compound, symmetry, case, method, remark, result
hexagonal Dy(10-10)/hexagonal MoSe2(0001), -, -, ML-r²SCAN+rVV10, this method failed a lab check, work of separation 1.42 J/m²
Sn2GeRuS4, Cc, -, ML-HSE, -, predicted band gap 1.69 eV
P63mc AlN(0001)A on Fm-3m Na2S(111), -, -, ML-r²SCAN+rVV10 with HSE06 band edges, -, valence offset (film less substrate) 0.40 eV
TiRhSb, "F-43m, #216", "Sb vacancy (V_Sb), in the growth that favours it most", ML-r²SCAN with HSE06 band edges, further charges may be stable, formation energy with Fermi level in mid gap 4.03 eV
Li2RbPS4, "P-42_1m, #113", -, ML-r²SCAN+rVV10, -, mean electron mass 0.70 m_e
Bi, R-3m, dilute Au solute, ML-r²SCAN+rVV10, -, heat of solution from its element 0.82 eV
In6ZnAlSc12, "Cmc2_1, #36", -, ML-r²SCAN, -, plasma frequency 1.54 eV
CuLaGeO, "P4/nmm, #129", -, ML-r²SCAN, -, predicted band gap 0.00 eV
"trigonal HfS2(0001)/anti-Ruddlesden–Popper Ca4Bi2O(001) heterojunction, lattice match 2", -, -, ML-r²SCAN+rVV10 with HSE06 band edges, -, valence offset (film less substrate) -1.96 eV
InNi3Ca3(1 0 1), "Pnma, #62", -, ML-r²SCAN, -, surface energy 0.78 J/m2
tetragonal MnGa(001)/fcc Rh(111), -, -, ML-r²SCAN+rVV10, this method failed a lab check, work of separation 4.93 J/m²
Fe10W2Y, "Immm, #71", -, "ML-r²SCAN, quasi-harmonic to first order", -, mean linear thermal expansion at 300 K by r2SCAN 8.9 10⁻⁶/K
LiBe3O5B(1 0 1), "P2_1, #4", -, ML-r²SCAN, -, ionization energy 6.39 eV
RhCoPr2O6, "P2_1/c, #14", -, ML-HSE, 4f levels left out, predicted band gap 2.08 eV
In5Ti4Te2S8, "Pnma, #62", -, ML-r²SCAN, -, bulk modulus 34.6 GPa
Sn2Pt, "P-3m1, #164", -, ML-r²SCAN+rVV10, -, mean linear thermal expansion at 300 K 12.9 ppm/K